| compound | functional | remark | conduction band offset of the second layer with respect to the first layer [eV] |
|---|---|---|---|
| Zn0.8125Cd0.1875Se/Al0.1875Ga0.8125As on GaAs(110) | ML-HSE06 with spin–orbit coupling | this method failed a lab check | 0.24 |
| AlAs0.875P0.125/Cd0.3125Mg0.6875S on GaAs(001) | ML-HSE06 with spin–orbit coupling | this method failed a lab check | -0.19 |